A fitted model's guesses for known or invented materials (not simulated directly):

Compound	Symmetry	Method	Result
LaHSe	P-6m2, No. 187	ML-r2SCAN+rVV10 and r2SCAN	electron-polaron mass m_pol 0.46 m_e
InMg3Ca6	P21/m, No. 11	ML-r2SCAN meta-GGA	smallest principal value of unscreened ħω_p 2.16 eV